Estimated by a model fitted to DFT

{"formula": "CuAu(101) on HfO2(001) (baddeleyite structure)", "xc": "surrogate r2SCAN+rVV10", "remark": "this method failed a lab check: a work of adhesion's change between two substrates", "work of interfacial separation per unit area [J/m²]": 1.05}
{"formula": "hexagonal ScB2(11-20) on top of D022 NbGa3(112)", "xc": "surrogate r2SCAN+rVV10", "interface separation energy [J/m²]": 3.3}